# Output of a DFT surrogate for known or invented materials

1. monoclinic ordered La₂Mg₂.₄Zn₁.₆AgPt [Cm]: ML-r2SCAN meta-GGA plasma frequency along the direction where it is highest 3.31 eV
2. tetragonal IrCoSi [P4/nmm]: ML-r2SCAN+rVV10 plasma frequency along the direction where it is highest 3.11 eV
3. hexagonal La₃AuPt₃Ge₂ [P-62m]: ML-r2SCAN meta-GGA plasma frequency along the direction where it is highest 3.83 eV
4. monoclinic OPd₂In₂ [C2/m]: ML-r2SCAN meta-GGA plasma frequency along the direction where it is highest 5.23 eV